Estimated by a model fitted to DFT

Calculations on Cmcm SrSn(010) on P63/mmc InGaO3(11-20) with ML-r2SCAN+rVV10 (remark: this method failed a lab check: work of separation) yield an interfacial work of separation of 1.57 J/m2.
Calculations on a film of β-Li<sub>3</sub>Sb (111) on cubic CeO<sub>2</sub> (111) with ML-r2SCAN+rVV10 yield an interfacial work of separation of 1.32 J/m2.
With ML-r2SCAN+rVV10, we obtain for a film of face-centered cubic Pd (111) on hexagonal K<sub>3</sub>P (10-10) (remark: this method failed a lab check: work of separation) an interfacial work of separation of 0.87 J/m2.
Calculations on a film of tetragonal ZrS (001) on orthorhombic GeAsSe (001) with ML-r2SCAN+rVV10 (remark: this method failed a lab check: work of separation) yield an interfacial work of separation of 0.71 J/m2.
Calculations on a film of tetragonal FeNi (100) on orthorhombic Sr<sub>2</sub>Nb<sub>2</sub>O<sub>7</sub> (010) with ML-r2SCAN+rVV10 (remark: this method failed a lab check: work of separation) yield an interfacial work of separation of 1.34 J/m2.
Calculations on a film of orthorhombic TiGe<sub>2</sub> (111) on tetragonal ThOS (001) with ML-r2SCAN+rVV10 (remark: this method failed a lab check: work of separation) yield an interfacial work of separation of 0.45 J/m2.
With ML-r2SCAN+rVV10, we obtain for a film of cubic LaNi<sub>2</sub> (100) on monoclinic ZrTe<sub>3</sub> (001) an interfacial work of separation of 1.84 J/m2.
With ML-r2SCAN+rVV10, we obtain for a film of hexagonal Ru (10-11) on rhombohedral Pd<sub>20</sub>Te<sub>7</sub> (11-20) an interfacial work of separation of 3.46 J/m2.
With ML-r2SCAN+rVV10, we obtain for a film of β-DyH<sub>2</sub> (111) on tetragonal Ba<sub>2</sub>ZnN<sub>2</sub> (101) (remark: this method failed a lab check: work of separation) an interfacial work of separation of 0.75 J/m2.
Calculations on a film of A15 W (100) on tetragonal YB<sub>4</sub> (001) with ML-r2SCAN+rVV10 yield an interfacial work of separation of 5.24 J/m2.
With ML-r2SCAN+rVV10, we obtain for a film of α-Co<sub>2</sub>Si (100) on face-centered cubic Pd (100) an interfacial work of separation of 4.27 J/m2.
Calculations on P213 PdGa(111) on I4/mmm In(101) with ML-r2SCAN+rVV10 yield an interfacial work of separation of 2.22 J/m2.
Calculations on a film of D019 Ti<sub>3</sub>Al (0001) on B2 HoHg (110) with ML-r2SCAN+rVV10 yield an interfacial work of separation of 2.81 J/m2.
With ML-r2SCAN+rVV10, we obtain for a film of cubic Pd<sub>3</sub>Sn (110) on matlockite-type PbBrF (001) (remark: this method failed a lab check: work of separation) an interfacial work of separation of 0.77 J/m2.
With ML-r2SCAN+rVV10, we obtain for P-1 HfZrO4(001) [baddeleyite (001)] on F-43m BeSe(100) an interfacial work of separation of 2.28 J/m2.
With ML-r2SCAN+rVV10, we obtain for a film of hexagonal Mg (0001) on palmierite-type Sr<sub>3</sub>V<sub>2</sub>O<sub>8</sub> (0001) (remark: this method failed a lab check: work of separation) an interfacial work of separation of 0.49 J/m2.
With ML-r2SCAN+rVV10, we obtain for an Y (0001)/ZrC (001) stack (remark: this method has passed no lab check, and failed one on pairs that react) an interfacial work of separation of 2.59 J/m2.
Calculations on a film of tetragonal Ta<sub>4</sub>N<sub>5</sub> (001) on cubic LaCd (111) with ML-r2SCAN+rVV10 yield an interfacial work of separation of 2.23 J/m2.
With ML-r2SCAN+rVV10, we obtain for a film of orthorhombic CaTi<sub>2</sub>O<sub>4</sub> (010) on cubic GaN (110) (remark: this method failed a lab check: work of separation) an interfacial work of separation of 2.19 J/m2.
Calculations on a film of cubic LaSe (100) on CuAu-I-type MnPt (001) with ML-r2SCAN+rVV10 yield an interfacial work of separation of 2.12 J/m2.
Calculations on a film of cubic TiIr<sub>3</sub> (111) on monoclinic Nb<sub>2</sub>O<sub>5</sub> (100) with ML-r2SCAN+rVV10 (remark: this method failed a lab check: work of separation) yield an interfacial work of separation of 2.11 J/m2.
Calculations on a film of trigonal ZrS<sub>2</sub> (0001) on cubic BP (111)B with ML-r2SCAN+rVV10 yield an interfacial work of separation of 0.48 J/m2.
Calculations on P4/mmm FePt(001) on P63/mcm Hf5Ge3(10-11) with ML-r2SCAN+rVV10 yield an interfacial work of separation of 4.31 J/m2.
With ML-r2SCAN+rVV10, we obtain for a film of hexagonal Hf<sub>5</sub>Al<sub>3</sub>N (10-10) on trigonal Co<sub>2</sub>AlSi<sub>2</sub> (01-11) an interfacial work of separation of 3.18 J/m2.